Output of a DFT surrogate for real and hypothetical materials (not first-principles results)

[ML-r2SCAN+rVV10] TiAl(101)–ζ-Fe2N-type W2C(111) interface (remark: this method failed a lab check): interface separation energy = 3.80 J/m²
[ML-r2SCAN+rVV10] Ag(001)–anti-CdI2-type Nb2C(01−12) interface (remark: this method failed a lab check): interface separation energy = 2.54 J/m²
[ML-r2SCAN+rVV10] K(110) on Pt2Si(112) (ThH2 structure) (remark: this method failed a lab check): interface separation energy = 1.57 J/m²
[ML-r2SCAN+rVV10] Pd(001)–TaN(001) (rock salt type) interface (remark: this method failed a lab check): interface separation energy = 3.72 J/m²